Predictions of a model fitted to DFT for materials that may not exist (not simulated directly):

Q: What does ML-DD-RSH-CAM give for Sn on P's site in Na6WP4 (P63mc) (remark: further charges may be stable)?
A: The acceptor ionization energy (0/−1) is 1.36 eV.

Task: estimate the ML-r2SCAN+D3 result for amorphous Ge21As22Se57 (remark: a learned potential made the glass).
Answer: ΔE$_{f}$ -0.10 eV per atom

Q: What does ML-r2SCAN meta-GGA give for K$_{3}$YSb$_{2}$Te$_{3}$O$_{3}$ (No. 5)?
A: The m$_{h}$* is 0.55 m_e.

Q: What does ML-HSE06 + SOC give for the junction between In$_{0.375}$Al$_{0.625}$As$_{0.3125}$Sb$_{0.6875}$ and InAs$_{0.125}$P$_{0.875}$, coherently strained to (001)-oriented GaSb (remark: this method failed a lab check)?
A: The valence band offset of In$_{0.375}$Al$_{0.625}$As$_{0.3125}$Sb$_{0.6875}$ with respect to InAs$_{0.125}$P$_{0.875}$ is 0.43 eV.

Q: What does ML-r2SCAN+rVV10 give for Ga and Y on each other's sites in YGaS$_{3}$ (No. 40) (charge: 0)?
A: The site-exchange energy for two neighboring atoms is 1.39 eV.

Task: estimate the ML-r2SCAN meta-GGA result for orthorhombic lanthanum lutetium oxide.
Answer: incompressibility 155 GPa

Task: estimate the ML-r2SCAN+rVV10 result for Cu2B2SeS3 (C2).
Answer: rigidity modulus 66 GPa

Task: estimate the ML-r2SCAN meta-GGA result for Rb$_{3}$Na$_{2}$ReO$_{6}$ (No. 12).
Answer: m$_{h}$* 7.4 m_e

Task: estimate the ML-r2SCAN+rVV10 result for Mn(SCO)$_{2}$ (No. 146).
Answer: m$_{h}$* 6.0 m_e

Q: What does ML-r2SCAN+rVV10 with HSE06 band edges give for the Pnma TlAgTe(101)/Fd$\bar{3}$m Si(100) heterointerface, fit 4?
A: The valence band offset of TlAgTe with respect to Si is -0.04 eV.

Q: What does ML-r2SCAN meta-GGA give for Ti$_{4}$Cr$_{2}$Rh$_{3}$Se$_{6}$(015) surface (No. 71)?
A: The surface energy σ is 0.72 J m-2.

Q: What does ML-r2SCAN meta-GGA give for Pt$_{2}$HfO$_{6}$ (No. 162)?
A: The isotope-pure κ$_{ph}$ at T = 300 K, averaged over directions (BTE, r2SCAN) is 30.7 W/m·K.